Estimated by a model fitted to DFT

Task: estimate the ML-r2SCAN+rVV10 result for Fddd SrN6(011) on R-3m NaHF2(01-12).
Answer: work of separation 0.4 J/m2

Task: estimate the ML-r2SCAN+rVV10 result for the W(110) (Im-3m)/ZnTiO₃(0001) (R-3) interface (remark: this method failed a lab check: work of separation).
Answer: work of separation 1.7 J/m2

Task: estimate the ML-r2SCAN+rVV10 result for the VN(100) (Fm-3m)/Cu₃NbSe₄(100) (P-43m) interface (remark: this method failed a lab check: work of separation).
Answer: work of separation 1 J/m2

Task: estimate the ML-r2SCAN+rVV10 result for the Ti₃AlN(100) (Pm-3m)/AuSn₄(010) (Ccce) interface.
Answer: work of separation 2.2 J/m2

Task: estimate the ML-r2SCAN+rVV10 result for the Ir(100) (Fm-3m)/Ge(100) (Fd-3m) interface (remark: this method failed a lab check: work of separation).
Answer: work of separation 3.6 J/m2

Q: What does ML-r2SCAN+rVV10 give for a Ga(010)/VB(101) stack (remark: this method has passed no lab check, and failed one on pairs that react)?
A: The work of separation is 2.9 J/m2.

Q: What does ML-r2SCAN+rVV10 give for an Au(001)/Ga-terminated Ti₂GaC(0001) stack (remark: this method has passed no lab check, and failed one on pairs that react)?
A: The work of separation is 2.7 J/m2.

Task: estimate the ML-r2SCAN+rVV10 result for the HoRh(100) (Pm-3m)/CuInS₂(110) (I-42d) interface (remark: this method failed a lab check: work of separation).
Answer: work of separation 2.5 J/m2